ScNi2Ga on GaSb(001)
functional: ML-DFT (r2SCAN)
interfacial energy: 0.33 J/m2

hexagonal W4C5(0001) surface [P-6m2, no. 187]
functional: ML-DFT (r2SCAN)
workfunction: 5.08 eV